Machine-learning estimates for possibly hypothetical materials (not first-principles results)

compound & symmetry & method & n$_{o}$(589 nm) \\
\hline
tetragonal Mg$_{2}$GeTe$_{4}$ & I-42m & ML-r2SCAN+rVV10 shifted to the HSE06 gap & 3.11 \\
tetragonal rubidium tetrabromopalladate(II) & P4/mmm & ML-r2SCAN+rVV10 shifted to the HSE06 gap & 1.88 \\